Estimated by a model fitted to DFT

Within ML-estimated hybrid DFT (HSE06), the Mo_In–Sc_In complex in bixbyite In2O3 (#206) is found to have an Eb for Mo_In[1+] + Sc_In[0] → (Mo_In–Sc_In)[1+] (positive means attraction) of 0.05 eV.

Within estimated hybrid DFT (HSE06), W on Ge's site next to interstitial F in zinc-blende SiGe (F-43m) (an ordered alloy) is found to have an Eb for W_Ge[2+] + F_i[1-] → (W_Ge–F_i)[1+] (positive means attraction) of 1.06 eV.

Within ML-estimated hybrid DFT (HSE06), the Pt_Si–Ni_i complex in diamond cubic Si (#227) is found to have an Eb for Pt_Si[1+] + Ni_i[0] → (Pt_Si–Ni_i)[1+] (positive means attraction) of 0.39 eV.

Within surrogate hybrid DFT (HSE06), the Cl_i–Ga_i complex in wurtzite GaN (#186) is found to have an Eb for EF = Ev + Eg/2 (positive means attraction) of 0.43 eV.

Within surrogate hybrid DFT (HSE06), C on Si's site next to Cu on Si's site in alpha-quartz SiO2 (P3221) is found to have an Eb for C_Si[1+] + Cu_Si[0] → (C_Si–Cu_Si)[1+] (positive means attraction) of 1.38 eV.

The Mg_Hf–O_i complex in ordered Hf0.5Zr0.5O2 (#7) (alloy in an ordered configuration) was studied in estimated hybrid DFT (HSE06), where its Eb for Mg_Hf[2-] + O_i[0] → (Mg_Hf–O_i)[2-] (positive means attraction) equals 0.51 eV.

Within estimated hybrid DFT (HSE06), the Sn_C–Zr_C complex in C (#227) is found to have an Eb for EF = Ev + Eg/2 (positive means attraction) of -1.22 eV.

The Be_Mo–H_i complex in 2H-MoS2 was studied in estimated hybrid DFT (HSE06), where its Eb for Be_Mo[1-] + H_i[1+] → (Be_Mo–H_i)[0] (positive means attraction) equals 1.27 eV.